Learned estimates of DFT results for materials that may not exist.

ML-r2SCAN+rVV10 gives double-layer ZrTiSe4 (remark: this method failed a lab check) a work of adhesion (Wad) of 0.310 J/m².
ML-r2SCAN+rVV10 predicts that double-layer TaNi2Te2 (remark: this method failed a lab check) has a work of adhesion (Wad) of 0.371 J/m².